## NaBaAsSe3 (P-3, trigonal)
ML-r2SCAN results
remark: without LO-TO splitting
maximum zone-center phonon frequency (no LO-TO splitting): 263 cm⁻¹

## Tl2YAuS3 (C2/c, monoclinic), gold self-interstitial (Au_i)
ML-r2SCAN+rVV10 with HSE06 band edges results
remark: further charges may be stable
trap level E_t − E_v (+1/0): 1.17 eV

## a-Si–Sr–Y–O–N (22 at.% Si, 8.3 at.% Sr, 7.6 at.% Y, 59 at.% O and 3.1 at.% N)
an ML model of a learned potential results
density: 3.47 g/cm^3

## MgTiO3 (R-3)
ML-r2SCAN results
κ_L (avg., isotopically pure, 300 K, r2SCAN-BTE): 11.8 W/m-K

## Mg2ScCr3Se8 (R-3m)
ML-r2SCAN results
B_0: 68 GPa

## CuIn2PS2 (I-4m2, tetragonal), neutral vacant copper site (Va_Cu), Cu-rich
ML-r2SCAN+rVV10 results
E_form: 0.62 eV

## HfW on an amorphous HfO2 substrate, with 7 interfacial O atoms per nm²
ML-r2SCAN results
remark: a learned potential made the glass; this method failed a lab check
effective metal work function: 3.69 eV

## Mo3Ga on ZnO(10-10)
ML-r2SCAN with HSE06 band edges results
remark: this method failed a lab check
Schottky barrier Φ_n: -0.02 eV